Within ML-hybrid DFT (HSE06), amorphous Mg68Si18Sr14 oxynitride with 40% N (remark: a learned potential made the glass) is found to have an estimated E_g (with band tails) of 3.07 eV.
Cu(111) on LiF(001) (rock salt structure) was studied in ML-r²SCAN+rVV10 with HSE06 band edges, where its n-type barrier height equals 6.43 eV.
Within ML-PBE0, ZnSiO₃ (space group P1̄, No. 2) is found to have an estimated electronic band gap of 6.19 eV.
a β-Ta₂N (101̄0)/marcasite-type CuSe₂ (101) stack was studied in ML-r²SCAN+rVV10 (remark: this method failed a lab check), where its work per unit area to separate the interface into two free surfaces equals 3.40 J/m².
the YbPuB₂O₆ (112̄6) surface (space group R3̄, No. 148) was studied in ML-DFT (r2SCAN), where its work function equals 3.89 eV.
Ti₅AuMg₄O₁₆ (space group P1, No. 1) was studied in ML-DFT (r2SCAN), where its estimated electronic band gap equals 0.90 eV.
the Al₅Te₄ (110) surface (space group I4/m, No. 87) was studied in ML-DFT (r2SCAN), where its work function equals 4.06 eV.
ZrB₂ deposited on GaN (0001) was studied in ML-r²SCAN with HSE06 band edges (remark: this method failed a lab check), where its n-type barrier height equals 1.73 eV.